The (114) surface of Ag9Hg2PdS12 (I-42m) was studied in ML-r²SCAN, where its surface energy equals 0.35 J/m².
crystalline Hf3Au on amorphous Al2O3 was studied in ML-r²SCAN (remark: a learned potential made the glass; this method failed a lab check), where its effective work function equals 3.72 eV.